Calculated results with some random noise added

| Crystal | Symmetry | Case | Theory | Remark | Result |
|---|---|---|---|---|---|
| wurtzite GaN | P63mc | nearest-neighbor pair of interstitial F and substitutional Cd on the Ga sublattice | approximate HSE06 | Cd_Ga–F_i can rearrange into a lower defect; F_i can rearrange into a lower defect | fixed-charge binding energy for Cd_Ga(-1) + F_i(+1) → Cd_Ga–F_i(0) 0.42 eV |
| bixbyite Y2O3 | - | 1NN complex of substitutional Zr on the Y site with the V_Y defect | approximate HSE06 | the host may rearrange around Zr_Y–v_Y(+2); the host may rearrange around v_Y(+1) | energy released by the reaction Zr_Y(+1) + v_Y(+1) → Zr_Y–v_Y(+2) -0.24 eV |